Estimated by a model fitted to DFT

{"compound": "SiC", "space_group": "F-43m", "system": "migration of the As(C)–V(C) pair, 3C, 1+ charge state", "method": "ML-r2SCAN", "migration barrier [eV]": 5.39}
{"compound": "AlN", "system": "Co interstitial migration, 2+ charge state", "method": "surrogate HSE06", "migration barrier [eV]": 1.67}
{"compound": "GaP", "system": "Br interstitial migration, 1- charge state", "method": "surrogate r2SCAN", "migration barrier [eV]": 0.89}
{"compound": "Y₃Al₅O₁₂", "space_group": "Ia-3d", "system": "migration of the S(O)–V(O) pair, garnet, neutral charge state", "method": "ML-r2SCAN", "migration barrier [eV]": 3.56}
{"compound": "GeO₂", "space_group": "P4₂/mnm", "system": "Fe interstitial migration, rutile, 1+ charge state", "method": "ML-predicted r2SCAN", "migration barrier [eV]": 0.47}
{"compound": "LaAlO3", "space_group": "R-3c", "system": "Pd migration by the interstitial mechanism, rhombohedral, charge +3", "method": "ML-estimated HSE06", "migration barrier [eV]": 2.32}
{"compound": "TiC", "space_group": "Fm-3m", "system": "migration of the As(C)–V(C) pair, rock-salt", "method": "ML-r2SCAN", "migration barrier [eV]": 4.91}
{"compound": "Al₂O₃", "space_group": "R-3c", "system": "Pd interstitial migration, corundum, 1+ charge state", "method": "ML-predicted r2SCAN", "migration barrier [eV]": 1.9}
{"compound": "HfO2", "space_group": "Pca21", "system": "Mn migration by the interstitial mechanism, polar orthorhombic, charge +1", "method": "surrogate HSE06", "migration barrier [eV]": 2.41}
{"compound": "MoS₂", "space_group": "P6₃/mmc", "system": "Be interstitial migration, bulk 2H, neutral charge state", "method": "ML-estimated HSE06", "migration barrier [eV]": 0.97}
{"compound": "ZrN", "space_group": "Fm-3m", "system": "migration of the Fe(N)–V(N) pair, rock-salt", "method": "estimated r2SCAN", "migration barrier [eV]": 3.73}
{"compound": "MgO", "system": "migration of the Nb(Mg)–V(Mg) pair, neutral charge state", "method": "ML-estimated r2SCAN", "migration barrier [eV]": 3.36}
{"compound": "ZnTe", "system": "C interstitial migration, neutral charge state", "method": "ML-estimated HSE06", "migration barrier [eV]": 0.72}
{"compound": "Si", "system": "migration of the In(Si)–V(Si) pair, 1+ charge state", "method": "ML-predicted HSE06", "migration barrier [eV]": 2.16}
{"compound": "ZrSiO₄", "space_group": "I4₁/amd", "system": "migration of the S(O)–V(O) pair, zircon-type, 2+ charge state", "method": "ML-estimated r2SCAN", "migration barrier [eV]": 2.36}
{"compound": "WSe₂", "space_group": "P6₃/mmc", "system": "Mo interstitial migration, bulk 2H, 1+ charge state", "method": "estimated r2SCAN", "migration barrier [eV]": 1.38}
{"compound": "Ge", "space_group": "Fd-3m", "system": "Au migration by the interstitial mechanism, diamond-cubic, charge +1", "method": "estimated HSE06", "migration barrier [eV]": 0.17}
{"compound": "Ga₂O₃", "space_group": "C2/m", "system": "Re interstitial migration, β-phase, 4+ charge state", "method": "estimated r2SCAN", "migration barrier [eV]": 1.69}
{"compound": "CaF₂", "space_group": "Fm-3m", "system": "Ta interstitial migration, fluorite-type, 2+ charge state", "method": "estimated r2SCAN", "migration barrier [eV]": 1.97}
{"compound": "ZrO2", "space_group": "P42/nmc", "system": "Pd migration by the interstitial mechanism, tetragonal, charge +2", "method": "estimated HSE06", "migration barrier [eV]": 2.31}
{"compound": "Sc2O3", "space_group": "Ia-3", "system": "As migration by the vacancy mechanism, bixbyite, on O's site, paired with a vacancy of O, charge +1", "method": "estimated r2SCAN", "migration barrier [eV]": 2.28}
{"compound": "ZnSe", "space_group": "F-43m", "system": "Ga migration by the interstitial mechanism, zinc-blende, charge +3", "method": "estimated r2SCAN", "migration barrier [eV]": 1.22}
{"compound": "Cu₂O", "space_group": "Pn-3m", "system": "As interstitial migration, cuprite, 1- charge state", "method": "ML-predicted r2SCAN", "migration barrier [eV]": 0.66}
{"compound": "YF₃", "space_group": "Pnma", "system": "migration of the S(F)–V(F) pair, orthorhombic, neutral charge state", "method": "ML-estimated r2SCAN", "migration barrier [eV]": 1.2}
{"compound": "CdTe", "system": "migration of the Ge(Cd)–V(Cd) pair, 2- charge state", "method": "ML-predicted HSE06", "migration barrier [eV]": 1.56}
{"compound": "YOF", "space_group": "R-3m", "system": "Br migration by the interstitial mechanism, rhombohedral, charge +3", "method": "surrogate r2SCAN", "migration barrier [eV]": 1.77}
{"compound": "SnO₂", "space_group": "P4₂/mnm", "system": "N interstitial migration, rutile, 1- charge state", "method": "estimated HSE06", "migration barrier [eV]": 1.48}
{"compound": "HfSiO4", "space_group": "I41/amd", "system": "Mo migration by the interstitial mechanism, zircon-type, charge +3", "method": "ML-estimated r2SCAN", "migration barrier [eV]": 1.17}
{"compound": "TiO₂", "space_group": "P4₂/mnm", "system": "Ni interstitial migration, rutile, 1+ charge state", "method": "ML-r2SCAN", "migration barrier [eV]": 0.5}